# Estimates from a network trained on simulations for possibly hypothetical materials

[ML-r2SCAN] ErHf2Os3 in P4/mmm, (103) surface: work function = 4.27 eV
[ML-r2SCAN] SnTaZr₂NaSe₂ in R3̄m, #166, (213̄4)-oriented surface: work function = 3.61 eV
[ML-r2SCAN] Zn₄Ir₃ in Pnma, #62, (110)-oriented surface: work function = 4.71 eV
[ML-r2SCAN] Nb₂Ti₇Ga₂N₉ in I4/mmm, #139, (112)-oriented surface: work function = 3.34 eV
[ML-r2SCAN] GdSc2Al12Fe8Ru10 in P-3, (10-12) surface: work function = 4.23 eV
[ML-r2SCAN] Ru₂TaGd in P4/mmm, #123, (101)-oriented surface: work function = 3.41 eV
[ML-r2SCAN] YSnGe in Cmcm, (001) surface: work function = 4.05 eV
[ML-r2SCAN] Sr2GeN2 in P42/mbc, (110) surface: work function = 2.67 eV